Surrogate-model predictions

Calculations on the C_{Hf}-F_{O} complex in monoclinic HfO₂ [#14] with ML-predicted HSE06 (remark: shallow levels aren't counted) yield a transition level (-1/-3) above Ev of 4.72 eV.